# Estimates from a network trained on simulations for known or invented materials

## As2O9Zn4 (space group P-3c1, no. 165), neutral oxygen vacancy (VO), oxygen-rich environment
ML-r2SCAN results
energy of formation: 3.5 eV

## N2ThZn (space group R-3m, no. 166), neutral nitrogen vacancy (VN), nitrogen-rich environment
ML-r2SCAN results
energy of formation: 2.7 eV

## orthorhombic In2Mo3O12, neutral oxygen vacancy (VO), oxygen-rich environment
ML-r2SCAN results
energy of formation: 4.7 eV

## AgAlCd2Te4 (space group P21/m, no. 11), neutral aluminum vacancy (VAl), aluminum-rich environment
ML-r²SCAN+rVV10 results
energy of formation: 3.0 eV

## As2Li2Mg (space group P31m, no. 157), neutral arsenic vacancy (VAs), arsenic-rich environment
ML-r²SCAN+rVV10 results
energy of formation: 1.1 eV

## C10K2Ni2TiY3 (space group R3m, no. 160), neutral nickel vacancy (VNi), nickel-rich environment
ML-r2SCAN results
energy of formation: 1.6 eV

## Co2O3 (space group Pbcn, no. 60), neutral cobalt vacancy (VCo), cobalt-rich environment
ML-r2SCAN results
energy of formation: 4.8 eV

## Au2GaSr (space group Pnma, no. 62), neutral gallium vacancy (VGa), gallium-rich environment
ML-r2SCAN results
energy of formation: 1.2 eV

## GdVO4 (space group I41/a), neutral Gd vacancy, Gd-rich
ML-r2SCAN results
energy of formation: 15.1 eV

## KSe3Ta (space group P63mc, no. 186), neutral tantalum vacancy (VTa), tantalum-rich environment
ML-r2SCAN results
energy of formation: 4.6 eV

## Fe5In2O12 (space group C2, no. 5), neutral iron vacancy (VFe), iron-rich environment
ML-r²SCAN+U results
energy of formation: 5.8 eV

## Mn6O7 (space group P-1, no. 2), neutral oxygen vacancy (VO), oxygen-rich environment
ML-r2SCAN results
energy of formation: 3.8 eV

## CuSe7SnSrY3 (space group Cmcm, no. 63), neutral yttrium vacancy (VY), yttrium-rich environment
ML-r2SCAN results
energy of formation: 6.4 eV

## C3GeHf4 (space group P63/mmc, no. 194), neutral carbon vacancy (VC), carbon-rich environment
ML-r2SCAN results
energy of formation: 2.5 eV

## N12OP6Sr4 (space group I-43m, no. 217), neutral nitrogen vacancy (VN), nitrogen-rich environment
ML-r2SCAN results
energy of formation: 3.5 eV

## CuSO3 (space group Pnma), neutral O vacancy, O-rich
ML-r2SCAN results
energy of formation: 2.8 eV

## InLaPt (space group P-62m, no. 189), neutral lanthanum vacancy (VLa), lanthanum-rich environment
ML-r2SCAN results
energy of formation: 3.6 eV

## AlB2Fe2 MAB phase, neutral boron vacancy (VB), boron-rich environment
ML-r2SCAN results
energy of formation: 0.8 eV

## ordered Sn0.7Ge0.3 (space group C2/m, no. 12), neutral germanium vacancy (VGe), germanium-rich environment
ML-r2SCAN results
energy of formation: 1.4 eV

## AgAlTe2 (space group Cmmm, no. 65), neutral silver vacancy (VAg), silver-rich environment
ML-r²SCAN+rVV10 results
energy of formation: 0.3 eV

## Cd3KRu (space group I4mm, no. 107), neutral cadmium vacancy (VCd), cadmium-rich environment
ML-r2SCAN results
energy of formation: 0.9 eV

## Cu3SnTe4 (space group Pmn21, no. 31), neutral copper vacancy (VCu), copper-rich environment
ML-r2SCAN results
energy of formation: 0.6 eV

## In4P4SZn (space group R3m, no. 160), neutral indium vacancy (VIn), indium-rich environment
ML-r²SCAN+rVV10 results
energy of formation: 3.9 eV

## AgInSe4Zn2 (space group I-4, no. 82), neutral selenium vacancy (VSe), selenium-rich environment
ML-r2SCAN results
energy of formation: 2.5 eV